## I4/mcm Fe2B(211) on R-3m LaSb5O12(10-14)
ML-r²SCAN+rVV10 with HSE06 band edges results
remark: this method failed a lab check
electron barrier: 1.57 eV

## P42/mnm V8N (100) contact to P-3m1 AgScSe2 (10-12)
ML-r²SCAN+rVV10 with HSE06 band edges results
remark: this method failed a lab check
electron barrier: 0.26 eV

## Pnnm CuSe2(101) on F-43m ZnTe(100)
ML-r²SCAN+rVV10 with HSE06 band edges results
remark: this method failed a lab check
electron barrier: 1.95 eV

## Cmcm TiSi2 (001) contact to Pm-3m BaSnO3 (100)
ML-r²SCAN+rVV10 with HSE06 band edges results
remark: this method failed a lab check
electron barrier: -0.52 eV

## C2/m TaSb2(10-1) on C2/c CaGa4O7(100)
ML-r²SCAN+rVV10 with HSE06 band edges results
remark: this method failed a lab check
electron barrier: 1.55 eV

## Pm-3m PrMg (110) contact to Fd-3m ZnRh2O4 (100)
ML-r²SCAN+rVV10 with HSE06 band edges results
remark: this method failed a lab check; 4f levels left out
electron barrier: 1.22 eV

## Pm-3m PrHg (110) contact to P3121 GeO2 (10-10)
ML-r²SCAN+rVV10 with HSE06 band edges results
remark: this method failed a lab check; 4f levels left out
electron barrier: 0.84 eV

## Fm-3m VN (100) contact to Fd-3m C (100)
ML-r²SCAN+rVV10 with HSE06 band edges results
remark: this method failed a lab check
electron barrier: 4.38 eV

## P4/mmm TaRu (101) contact to Fm-3m BaS (100)
ML-r²SCAN+rVV10 with HSE06 band edges results
remark: this method failed a lab check
electron barrier: 0.18 eV

## P4/mmm CoPt (100) contact to R-3m B6P (10-11)
ML-r²SCAN+rVV10 with HSE06 band edges results
remark: this method failed a lab check
electron barrier: 1.69 eV

## P63/mmc Ti (0001) contact to R-3m TlBiTe2 (0001)
ML-r²SCAN+rVV10 with HSE06 band edges results
remark: this method failed a lab check
electron barrier: -0.50 eV

## Im-3m V (100) contact to Pnma YCrO3 (100)
ML-r²SCAN+rVV10 with HSE06 band edges results
remark: this method failed a lab check
electron barrier: 1.39 eV

## Pnnm NiSb2(101) on Pm-3m LaAlO3(110)
ML-r²SCAN+rVV10 with HSE06 band edges results
remark: this method failed a lab check
electron barrier: 1.48 eV

## Pm-3m ZrRh3 (110) contact to Pnma Sb2S3 (100)
ML-r²SCAN+rVV10 with HSE06 band edges results
remark: this method failed a lab check
electron barrier: 0.85 eV

## P63/mmc Ti2AlN (0001) contact to P-3m1 Nd2O3 (0001)
ML-r²SCAN+rVV10 with HSE06 band edges results
remark: this method failed a lab check; 4f levels left out
electron barrier: 0.79 eV

## P21/m TaSe3(10-1) on F-43m CdSe(110), fit 2
ML-r²SCAN+rVV10 with HSE06 band edges results
remark: this method failed a lab check
electron barrier: 0.37 eV

## Fm-3m ScSe (100) contact to R-3m Ba2NF (10-14)
ML-r²SCAN+rVV10 with HSE06 band edges results
remark: this method failed a lab check
electron barrier: -0.03 eV

## I41md TaAs (001) contact to Pnma ScAlO3 (100)
ML-r²SCAN+rVV10 with HSE06 band edges results
remark: this method failed a lab check
electron barrier: 1.99 eV

## P4/mmm TiAl (001) contact to P42/nmc HfO2 (100), coincidence cell 4
ML-r²SCAN+rVV10 with HSE06 band edges results
remark: this method failed a lab check
electron barrier: 1.20 eV

## P63/mmc Ti2AlN (0001) contact to P63/mmc CuAlO2 (11-20)
ML-r²SCAN+rVV10 with HSE06 band edges results
remark: this method failed a lab check
electron barrier: 1.36 eV

## Fm-3m Al (111) contact to Fddd Sc2Te3 (001)
ML-r²SCAN+rVV10 with HSE06 band edges results
remark: this method failed a lab check
electron barrier: 0.19 eV

## Fm-3m NbC (100) contact to Fd-3m La2Zr2O7 (110)
ML-r²SCAN+rVV10 with HSE06 band edges results
remark: this method failed a lab check
electron barrier: 1.72 eV

## P63/mmc NiSb (0001) contact to C2/c YNbO4 (010)
ML-r²SCAN+rVV10 with HSE06 band edges results
remark: this method failed a lab check
electron barrier: 0.73 eV

## Fm-3m Pt (110) contact to Fddd Ag2SeO4 (001)
ML-r²SCAN+rVV10 with HSE06 band edges results
remark: this method failed a lab check
electron barrier: 0.81 eV

## Pa-3 CoS2 (100) contact to Pnnm FeP2 (101)
ML-r²SCAN+rVV10 with HSE06 band edges results
remark: this method failed a lab check
electron barrier: 0.78 eV

## Pnma Pt3Ge2 (100) contact to I-42m NiSi3P4 (102)
ML-r²SCAN+rVV10 with HSE06 band edges results
remark: this method failed a lab check
electron barrier: 0.55 eV

## Pnma IrSi (010) contact to P42/nmc ZrO2 (101)
ML-r²SCAN+rVV10 with HSE06 band edges results
remark: this method failed a lab check
electron barrier: 1.65 eV

## P63/mmc Lu (10-10) contact to Fm-3m SrSe (100), coincidence cell 2
ML-r²SCAN+rVV10 with HSE06 band edges results
remark: this method failed a lab check
electron barrier: 0.20 eV

## P-6m2 MoC (10-11) contact to P63mc GaN (10-10)
ML-r²SCAN+rVV10 with HSE06 band edges results
remark: this method failed a lab check
electron barrier: 0.98 eV

## P42/mnm TaO2 (110) contact to P4/nmm Ba2OTe (001)
ML-r²SCAN+rVV10 with HSE06 band edges results
remark: this method failed a lab check
electron barrier: 0.69 eV

## Cmcm CaAg (111) contact to I4/mmm Tb2O2Te (103)
ML-r²SCAN+rVV10 with HSE06 band edges results
remark: this method failed a lab check; 4f levels left out
electron barrier: 0.21 eV

## P63/mmc Hf (10-10) contact to I23 Bi12GeO20 (100), coincidence cell 3
ML-r²SCAN+rVV10 with HSE06 band edges results
remark: this method failed a lab check
electron barrier: 0.68 eV